Source of all values: a machine-learned model estimating the named method's output, not calculations or measurements. Some random noise has been added.

With exchange and correlation described by estimated DFT-r2SCAN, the relaxed interfacial work of separation for a film of TiN (001) on NiSi2 (110) (fluorite structure) with S impurities at 9.8e14 cm⁻² at the interface (remark: not checked against measurements) is 0.8 J/m^2.
When Cr (110) on NbN (110) (rock salt structure) with 5.2e14 S atoms per square centimetre between them (remark: not checked against measurements) is treated with estimated DFT-r2SCAN, the work of separation (relaxed, with the impurity staying on whichever surface gives the lower energy) is about 1.6 J/m^2.
If estimated DFT-r2SCAN is used for In (101) bonded to Ta-ended TaB2 (0001) (aluminium diboride structure) with H impurities at 1.2e15 cm⁻² in between (remark: not checked against measurements), the resulting relaxed work of separation (cost per unit area of detaching the film, with the impurity on the more favourable face) is 0.7 J/m^2.
Note on the Mo (110)/AlPO4 (10-12) (berlinite structure) boundary decorated with 10.4 atoms/nm² of B (remark: this method failed a lab check: a work of adhesion's change between two substrates): relaxed work of adhesion with estimated r2SCAN+rVV10 is 1.1 J/m^2.
Note on VC (001) (rock salt structure) coated with Bi (0001), with H at 1.83 monolayer coverage at the boundary (remark: not checked against measurements): film-substrate work of separation (including relaxation, with the impurity remaining on the surface where it is more stable) with estimated DFT-r2SCAN is 0.04 J/m^2.
Note that the estimated DFT-r2SCAN impurity-modified work of separation for the In (101)/Al-ended LiAlO2 (101) (γ-LiAlO2 structure) boundary decorated with 1.11 ML of H (remark: not checked against measurements) is 0.1 J/m^2.
Estimated r2SCAN+rVV10 predicts the relaxed film-substrate work of separation for an interface holding B impurities at 1.4e15 cm⁻² between Os (0001) and Ga2O3 (100) (β-gallia structure) (remark: this method failed a lab check: a work of adhesion's change between two substrates) to be 1.4 J/m^2.
Note that the estimated DFT-r2SCAN work of separation for Ti-ended TiB2 (0001) (aluminium diboride structure) covered first with 0.44 ML of B and then with NiAl (110) (remark: not checked against measurements) is 3.8 J/m^2.
For the Ni (111)/Si3N4 (0001) (β-silicon nitride structure) junction incorporating 1.0e15 S atoms per square centimetre (remark: not checked against measurements), the estimated DFT-r2SCAN work of separation (relaxed, with the impurity staying on whichever surface gives the lower energy) is about 0.3 J/m^2.
Here the interfacial work of separation for the Rh (111)/PtSi (011) (MnP structure) interface after the addition of a sheet density of 1.2e15 H atoms per cm² (remark: this method has passed no lab check, and failed one on pairs that react) is given by estimated r2SCAN+rVV10 as 2.2 J/m^2.
Within the estimated DFT-r2SCAN approximation, the impurity-modified work of separation for the Ta (110)/MgAl2O4 (001) (spinel structure) junction incorporating 0.89 ML of H (remark: not checked against measurements) takes the value 0.3 J/m^2.
Within estimated r2SCAN+rVV10, the relaxed work of adhesion for the Pd (111)-on-ZrO2 (210) (polar orthorhombic hafnia structure) interface carrying Ti at an areal density of 2.6 nm^-2 (remark: this method failed a lab check: a work of adhesion's change between two substrates) comes to about 2.1 J/m^2.
According to estimated DFT-r2SCAN, the relaxed separation work (lower of the values for leaving the impurity on the film or on the substrate) for Ga (010) on Sr-ended SrVO3 (001) (cubic perovskite structure) with C at 0.62 monolayer coverage between them (remark: not checked against measurements) equals 0.6 J/m^2.
With exchange and correlation described by estimated r2SCAN+rVV10, the relaxed separation work (lower of the values for leaving the impurity on the film or on the substrate) for an overlayer of Co (0001) on Sn-ended SrSnO3 (010) (orthorhombic perovskite structure) with 2/3 ML of H at the buried interface (remark: this method failed a lab check: a work of adhesion's change between two substrates) is 0.9 J/m^2.
What does estimated DFT-r2SCAN give for the relaxed interfacial work of separation of PdSi (111) (MnP structure) coated with Au (111), with F at an areal density of 12.0 nm^-2 at the boundary (remark: not checked against measurements)? 0.0 J/m^2.
